Machine-learning estimates, not calculations

When a film of face-centered cubic Rh(110) on monoclinic Cu$_2$GeSe$_3$(010) is calculated with surrogate r2SCAN+rVV10 (remark: this method failed a lab check: work of separation), the ideal work of separation is 2.96 J m⁻². When a film of rhombohedral PdCoO$_2$(0001) on tetragonal Ba$_4$As$_2$O(001) is calculated with surrogate r2SCAN+rVV10 (remark: this method failed a lab check: work of separation), the ideal work of separation is 2.26 J m⁻².